Surrogate-model predictions

P6_3/mmc nickel arsenide (10-10)/Fm-3m gold(111)
functional: ML-r²SCAN+rVV10
ideal work of separation: 1.65 J m⁻²

I4/mcm titanium diantimonide (110)/R-3 La4Ti3O12(0001)
functional: ML-r²SCAN+rVV10
remark: this method failed a lab check: work of separation
ideal work of separation: 0.95 J m⁻²

Fm-3m LiF(100) on Fd-3m Co3O4(100)
functional: ML-r²SCAN+rVV10
ideal work of separation: 0.9 J m⁻²

P63/mmc AuSn(10-11) on P2/c MgWO4(110)
functional: ML-r²SCAN+rVV10
remark: this method failed a lab check: work of separation
ideal work of separation: 0.41 J m⁻²

Pm-3m yttrium hexaboride (110)/Cmcm CaAg(001)
functional: ML-r²SCAN+rVV10
ideal work of separation: 2.73 J m⁻²

Fd-3m YRh2(110)/Immm LiC(011)
functional: ML-r²SCAN+rVV10
remark: this method failed a lab check: work of separation
ideal work of separation: 2.07 J m⁻²

Pm-3m YbHg(111)/R-3m SnSb2Te4(0001)
functional: ML-r²SCAN+rVV10
remark: this method failed a lab check: work of separation
ideal work of separation: 1.78 J m⁻²

rhodium(111) on titanium disilicide (001) (C54 type)
functional: ML-r²SCAN+rVV10
remark: this method has passed no lab check, and failed one on pairs that react
ideal work of separation: 4.97 J m⁻²

P6_422 tantalum disilicide (10-11)/Pmmn TaNi3(010)
functional: ML-r²SCAN+rVV10
ideal work of separation: 5.29 J m⁻²

I4_122 cadmium diarsenide (100)/Pnma BiCuS2(100)
functional: ML-r²SCAN+rVV10
ideal work of separation: 0.64 J m⁻²

Cmcm zirconium monosilicide (001)/Fm-3m silver(111)
functional: ML-r²SCAN+rVV10
ideal work of separation: 2.15 J m⁻²

P-6m2 molybdenum phosphide (10-10)/P6_3mc Ru7B3(10-10)
functional: ML-r²SCAN+rVV10
ideal work of separation: 3.92 J m⁻²